Al0.8125In0.1875As/In0.5Al0.5As0.5Sb0.5 heterostructure (substrate: InP(110))
functional: ML-HSE06 + SOC
remark: this method failed a lab check
band offset VBM(first layer) − VBM(second layer): -0.72 eV

In0.5625Al0.4375As0.875Sb0.125/GaSb heterostructure (substrate: InAs(001))
functional: ML-HSE06 + SOC
remark: this method failed a lab check
band offset VBM(first layer) − VBM(second layer): -0.61 eV

In0.1875Al0.6875Ga0.125N/Ga0.875Al0.125N heterostructure (substrate: ZnO(10−10))
functional: ML-HSE06 + SOC
remark: this method failed a lab check
band offset VBM(first layer) − VBM(second layer): -0.26 eV

Al0.9375Ga0.0625N/In0.1875Al0.4375Ga0.375N on GaN(0001)
functional: ML-HSE06 + SOC
remark: this method failed a lab check
band offset VBM(first layer) − VBM(second layer): -0.43 eV